formula	space group	method	luminous transmittance of a 10 nm thick film [%]
Ba₄CSb₂	I4/mmm	ML-r2SCAN+rVV10	47.3